These calculated values have been blurred a little, so none is exact

formula, symmetry, case, method, remark, result
CSi, "P6_3mc, No. 186", "interstitial Hf (Hf_i) diffusion, 4H, neutral charge state", approximate hybrid DFT (HSE06), "The lowest form's or the saddle's largest moves, in the smaller cell and then in HSE06, add up to over 0.8 Å, so HSE06's value is less sure", (0 0 1) in-plane migration barrier 1.76 eV
CdTe, "F-43m, No. 216", "Cd-vacancy-assisted migration of Cd-site Be, zinc-blende, 2- charge state", approximate hybrid DFT (HSE06), "The lowest form's or the saddle's largest moves, in the smaller cell and then in HSE06, add up to over 0.8 Å, so HSE06's value is less sure", 3D migration barrier 1.28 eV
ZnTe, F-43m, "Ge migration by the interstitial mechanism, zinc-blende, charge +2", approximate DFT (r2SCAN), -, 3D migration barrier 0.9 eV
AlN, P63mc, "Sn migration by the interstitial mechanism, wurtzite, charge 0", approximate DFT (r2SCAN), "r2SCAN's barrier changed by +0.33 eV from the smaller supercell to the larger, so it may not be converged in the cell's size", (0 0 1) in-plane migration barrier 1.38 eV
YOF, R-3m, "H migration by the interstitial mechanism, rhombohedral, charge -1", approximate DFT (r2SCAN), -, 3D migration barrier 1.39 eV
Al2O3, "C2/m, No. 12", "interstitial Cl (Cl_i) diffusion, θ-phase, 1- charge state", approximate hybrid DFT (HSE06), -, ΔE_m ([0 1 0] direction) 0.55 eV
GaAs, F-43m, "W migration by the interstitial mechanism, zinc-blende, charge 0", approximate hybrid DFT (HSE06), "At the highest saddle the closed shell isn't the lowest electronic state; If the spin changes on the way, to 2 unpaired electrons, the barrier in r2SCAN in the smaller cell could be as low as 1.54 eV", 3D migration barrier 1.83 eV